Note: every value here is a machine-learned estimate of the named method's result; none was calculated or measured. Some random noise has been added.

[estimated HSE06 hybrid DFT] The total vacancy-dopant binding energy for a monovacancy with two C and two As substituted in its first shell in diamond-cubic germanium (remark: all defects neutral) is 3.63 eV.
If estimated HSE06 hybrid DFT is used for a W-for-Si substitution next to a W-for-Ge substitution (W(Si)–W(Ge)) in zinc-blende SiGe (ordered alloy structure), the resulting binding energy of the complex (energy cost of separating the pair) for neutral defects is about 1.8 eV.
Note that the estimated HSE06 hybrid DFT pairing energy (neutral pair from neutral constituents, isolated defects minus complex) for H on Ge's site next to interstitial Pt in zinc-blende SiGe (F-43m, an ordered alloy) is 3.9 eV.
Within the estimated HSE06 hybrid DFT approximation, the neutral-interstitial binding energy for a complex of one vacancy and two Te on adjoining lattice sites in α-Ge with an interstitial Fe atom attached takes the value 2.7 eV.
If estimated HSE06 hybrid DFT is used for copper at a substitutional site next to the vanadium interstitial in silicon-I, the resulting complex binding energy (positive = bound) for neutral defects is about 2.7 eV.
The estimated HSE06 hybrid DFT data give the binding energy (positive = bound) for neutral defects for the (Ga_Ge–C_i) defect complex in Ge as 1.0 eV.
For reference, the estimated HSE06 hybrid DFT binding energy (positive if they attract) (between neutral defects) for Y on Ge's site next to interstitial N in diamond-cubic Ge (Fd-3m) is 2.2 eV.
Q: What is the estimated HSE06 hybrid DFT trap binding energy (last interstitial only, all species neutral, positive if trapped) for an interstitial Zn atom added to a vacancy with four B on neighbouring lattice sites in elemental silicon? A: 3.7 eV.
Estimated HSE06 hybrid DFT puts the incremental binding energy (separate cluster and interstitial minus the combined complex, all neutral) for the In3V cluster in diamond cubic Si (Fd-3m) after capturing the Ni_i defect at about 1.4 eV.
Question: For the titanium-niobium pair (Ti(Ge)–Nbᵢ) in Ge (germanium), what is the pairing energy (neutral defects, energy cost of separating the pair) in estimated HSE06 hybrid DFT? Answer: 1.5 eV.
